- InAs(001) with a HfC overlayer: ML-r2SCAN interface energy 0.83 J/m²